Learned estimates of DFT results for possibly hypothetical materials.

| crystal | theory | unrelaxed work of separation W_sep [J m⁻²] |
|---|---|---|
| 1L BiOCl/Mg(0001) interface | ML-r²SCAN+rVV10 | 0.3 |